Estimated by a model fitted to DFT

Calculations on BaAg2(121) on top of Ti3SiC2(0001) with estimated r2SCAN+rVV10 yield a work per unit area to separate the interface into two free surfaces of 2.2 J/m². Calculations on rhombohedral LaAlO3(10-11) on top of BeO(0001)B with estimated r2SCAN+rVV10 yield a work per unit area to separate the interface into two free surfaces of 2 J/m². With estimated r2SCAN+rVV10, we obtain for MoSe2(0001) on top of Cu3PSe4(010) a work per unit area to separate the interface into two free surfaces of 0.3 J/m². Calculations on PdAs2(100) on top of ZrIr3(100) with estimated r2SCAN+rVV10 yield a work per unit area to separate the interface into two free surfaces of 3.3 J/m². Calculations on Ni(111) on top of ThCl4(101) with estimated r2SCAN+rVV10 (remark: this method failed a lab check: work of separation) yield a work per unit area to separate the interface into two free surfaces of 0.8 J/m². Calculations on Im-3m Ta(110) on P6/mmm ScB2(0001) with estimated r2SCAN+rVV10 yield a work per unit area to separate the interface into two free surfaces of 7.8 J/m². Calculations on CoAl(110) on top of GaAs(111)B with estimated r2SCAN+rVV10 (remark: this method failed a lab check: work of separation) yield a work per unit area to separate the interface into two free surfaces of 2 J/m². With estimated r2SCAN+rVV10, we obtain for Fm-3m Ir(100) on Fm-3m Cu(110) a work per unit area to separate the interface into two free surfaces of 4.2 J/m². With estimated r2SCAN+rVV10, we obtain for Nb3Te4(10-10) on top of KI(100) (remark: this method failed a lab check: work of separation) a work per unit area to separate the interface into two free surfaces of 0.5 J/m². Calculations on IrO2(100) on top of NiAl(110) with estimated r2SCAN+rVV10 yield a work per unit area to separate the interface into two free surfaces of 3.4 J/m². With estimated r2SCAN+rVV10, we obtain for Zr3Te(110) on top of YbIn(100) a work per unit area to separate the interface into two free surfaces of 3 J/m². With estimated r2SCAN+rVV10, we obtain for TaTe4(100) on top of tetragonal MoO2(100) a work per unit area to separate the interface into two free surfaces of 0.4 J/m². Calculations on Pd3Te2(021) on top of tetragonal MoO2(101) with estimated r2SCAN+rVV10 yield a work per unit area to separate the interface into two free surfaces of 1.5 J/m². With estimated r2SCAN+rVV10, we obtain for Cs2HgO2(001) on top of AgAlTe2(110) a work per unit area to separate the interface into two free surfaces of 0.3 J/m². Calculations on Be(0001) on top of Ba2ZnN2(110) with estimated r2SCAN+rVV10 (remark: this method failed a lab check: work of separation) yield a work per unit area to separate the interface into two free surfaces of 1 J/m². With estimated r2SCAN+rVV10, we obtain for YMg(100) on top of V2B3(010) a work per unit area to separate the interface into two free surfaces of 2.7 J/m². With estimated r2SCAN+rVV10, we obtain for Fm-3m Au(100) on Pm-3m TbZn(100) a work per unit area to separate the interface into two free surfaces of 3.4 J/m². Calculations on CoSi2(110) on top of PtF4(010) with estimated r2SCAN+rVV10 (remark: this method failed a lab check: work of separation) yield a work per unit area to separate the interface into two free surfaces of 3.4 J/m². With estimated r2SCAN+rVV10, we obtain for tetragonal ZrO2(100) on top of Ba2OTe(001) a work per unit area to separate the interface into two free surfaces of 0.5 J/m². With estimated r2SCAN+rVV10, we obtain for NdZn(111) on top of Cu(110) a work per unit area to separate the interface into two free surfaces of 2.8 J/m². With estimated r2SCAN+rVV10, we obtain for TaNi2(110) on top of Si(111) (remark: this method failed a lab check: work of separation) a work per unit area to separate the interface into two free surfaces of 3.7 J/m². With estimated r2SCAN+rVV10, we obtain for CoSi2(110) on top of NdAlO3(10-14) (remark: this method failed a lab check: work of separation) a work per unit area to separate the interface into two free surfaces of 1.6 J/m². Calculations on MoB2(10-14) on top of SiSe2(100) with estimated r2SCAN+rVV10 (remark: this method failed a lab check: work of separation) yield a work per unit area to separate the interface into two free surfaces of 0.6 J/m². With estimated r2SCAN+rVV10, we obtain for Im-3m Li(100) on Fm-3m BaTe(100) (remark: this method failed a lab check: work of separation) a work per unit area to separate the interface into two free surfaces of 0.5 J/m².